{"compound": "La2Ni2Cu", "space_group": "P4/mbm", "method": "ML-r2SCAN", "sound velocity vT (shear mode) [km s⁻¹]": 1.46}
{"compound": "Zr4Ta7TiAl6C6", "space_group": "C2/c", "method": "ML-r2SCAN", "energy of formation including the spin-orbit interaction [eV atom⁻¹]": -0.68}
{"compound": "NbNi6Te2", "space_group": "I-4m2", "method": "ML-r2SCAN", "calculated density [g/cm3]": 8.30}
{"compound": "SrGdCl5", "space_group": "C2/c", "method": "ML-r2SCAN+rVV10", "κ_min [W/(m K)]": 0.553}
{"compound": "Cs4Rb2Na2Ga3AgS12", "space_group": "Pmmn", "method": "ML-HSE06", "magnetic moment per atom [μB/atom]": 0.000}
{"compound": "Mn3Pd3Pt2", "space_group": "Cmmm", "method": "ML-r2SCAN", "average sound velocity [km s⁻¹]": 2.70}
{"compound": "(105)-oriented Ba8HfSn7O24 surface", "space_group": "I4/mmm", "method": "ML-r2SCAN", "isotropic surface stress f (tensile positive) [N/m]": 0.31}
{"compound": "Cs3Ba2F7", "space_group": "I4/mmm", "method": "ML-r2SCAN shifted to the HSE06 gap", "energy at which direct absorption first reaches 1 per micrometre [eV]": 7.65}